# A fitted model's guesses for real and hypothetical materials (not first-principles results)

- C16H17ClO (space group P-1, no. 2): ML-HSE06 predicted energy gap 4.0 eV
- Na2MgGeSeS3 (space group Cm): ML-GW (G₀W₀@r2SCAN) predicted energy gap 4.1 eV